| Formula | Symmetry | System | Theory | Remark | Result |
|---|---|---|---|---|---|
| amorphous Si0.8Ta0.2O2.1/4H-SiC | - | - | ML-r2SCAN with hybrid band edges | a learned potential made the glass; this method failed a lab check | conduction band offset (barrier for electrons) 1.9 eV |
| TiPt8 on AlGaN2(0001) | - | - | ML-r2SCAN meta-GGA | - | interface energy E_int 0.8 J/m² |
| Hf2Mg5Ni3 | Cmc21, No. 36 | - | ML-r2SCAN meta-GGA | - | E_form -0.2 eV per atom |
| InK3O8P2 | C2/m, No. 12 | - | ML-r2SCAN meta-GGA | - | hole effective mass 4 m0 |
| Hf0.55Si0.35Al0.1O0.935N0.677 glass | - | - | ML-r2SCAN with HSE06's shift | a learned potential made the glass; this method failed a lab check | estimated Tauc optical gap 3.9 eV |
| HfNiIr | Cmcm | (111) surface | ML-r2SCAN meta-GGA | - | workfunction 4.2 eV |
| Ag2SiS3 | Imm2 | temperature: 300 | ML-r2SCAN meta-GGA | - | direction-averaged phonon thermal conductivity of the isotopically pure crystal at room temperature from the Boltzmann transport equation with r2SCAN 0.6 W/(m K) |
| glassy silicon-arsenic-tellurium-selenium (16 at.% Si, 4 at.% As, 57 at.% Te and 23 at.% Se) | - | - | an ML model of a learned potential | - | density 4.6 g/cm3 |
| BaCdGaF7 | C2/c | neutral Ga vacancy, Ga-rich | ML-r2SCAN meta-GGA | - | formation enthalpy 12.2 eV |
| AgCl4NaRb | Cmcm, No. 63 | - | ML-r2SCAN+rVV10 | - | E_form -1.5 eV per atom |
| Mn(SCN)2 | C2/m | Mn vacancy, in the growth that favours it most | ML-r2SCAN with HSE06 band edges | further charges may be stable | formation energy ΔEf with the Fermi level at the center of the bandgap 1.1 eV |
| Gd8Hf3O21PbSi | C2, No. 5 | - | ML-r2SCAN meta-GGA | - | estimated Eg 3.6 eV |
| Fe2Pr5Ru8Si3Sn2 | R-3m, No. 166 | (10-14) face | ML-r2SCAN+rVV10 | - | surface formation energy 1.9 J/m² |
| glassy Si-Sr-Ge-O (cation ratio Si:Sr:Ge = 72:19:9) | - | - | ML-r2SCAN meta-GGA | a learned potential made the glass | dielectric constant κ (static) 6.0 |
| CuPdSi2O6 | Pmna | - | ML-r2SCAN+U and HSE06 | - | electronic dielectric constant 3.1 |
| La3O7Pa | Cmcm, No. 63 | - | ML-r2SCAN meta-GGA | - | direction-averaged phonon thermal conductivity of the isotopically pure crystal at room temperature from the Boltzmann transport equation with r2SCAN 2.8 W/(m K) |
| amorphous Sb57Y22La21 oxide | - | - | ML-r2SCAN meta-GGA | a learned potential made the glass | ΔEf -2.5 eV per atom |
| MgO6Rh2Si | R-3, No. 148 | at 300 kelvin | ML-r2SCAN meta-GGA | - | lattice thermal conductivity κl in the absence of isotopic disorder 30 W/(m K) |
| Ama2 Sr2SnS4 (010) covered by Pm-3m HfRu (110) | - | - | ML-r2SCAN+rVV10 with HSE06 band edges | this method failed a lab check | n-type Schottky barrier height 0.8 eV |
| amorphous TiO2 on InAlAs2 | - | - | ML-r2SCAN with hybrid band edges | a learned potential made the glass; this method failed a lab check | conduction band offset (barrier for electrons) 0.4 eV |
| ClFSr | P4/nmm, No. 129 | hydrogen interstitial defect (H_i), optimal growth conditions for forming the defect | ML-r2SCAN with HSE06 band edges | further charges may be stable | formation energy ΔEf with the Fermi level at the center of the bandgap 2.4 eV |
| Li8Ho2B6TeO19 | Cc | - | ML-r2SCAN meta-GGA | without LO-TO splitting | ω_max(Γ) 1423 cm-1 |
| CuTiO3 | I4/m | Mn on Ti's site, in the growth that favours it most | ML-r2SCAN with HSE06 band edges | further charges may be stable | formation energy ΔEf with the Fermi level at the center of the bandgap 0.3 eV |
| BrHg2N5TbTiV | P-1, No. 2 | - | ML-r2SCAN+rVV10 | 4f levels left out | estimated Eg 1.7 eV |